| Formula | Method | Remark | n-type barrier height [eV] |
|---|---|---|---|
| Fm-3m ScAs (100) on Cmc2_1 Ag2GeS3 (110) | ML-r2SCAN+rVV10 with HSE06 band edges | this method failed a lab check | 0.60 |
| Pm-3m LaZn (110) on R-3m TlBiTe2 (0001) | ML-r2SCAN+rVV10 with HSE06 band edges | this method failed a lab check | -0.48 |
| C2/m NbAs2 (20-1) on I4_1/amd TiO2 (101) | ML-r2SCAN+rVV10 with HSE06 band edges | this method failed a lab check | 0.21 |
| Fm-3m NbN (100) on P4/nmm WO3 (001) | ML-r2SCAN+rVV10 with HSE06 band edges | this method failed a lab check | -0.81 |
| Fm-3m Ni(100) on P21/c La2SiO5(010), fit 4 | ML-r2SCAN+rVV10 with HSE06 band edges | this method failed a lab check | 2.62 |
| Fm-3m HfN (100) on R-3m Bi2Se3 (0001) | ML-r2SCAN+rVV10 with HSE06 band edges | this method failed a lab check | -0.94 |
| I4/mcm Ta5Ge3 (110) on R-3m Bi2Te3 (0001) | ML-r2SCAN+rVV10 with HSE06 band edges | this method failed a lab check | -0.57 |
| Pm-3m YZn(100) on P-4m2 InGaSb2(100) [zincblende (110)] | ML-r2SCAN+rVV10 with HSE06 band edges | this method failed a lab check | -0.07 |